Estimates, from a fitted model

Table. ML-estimated average atomic volume [Å³].
Cu3PuAs2Se8 23.4
U2Si3Co0.6Ni0.4 17.64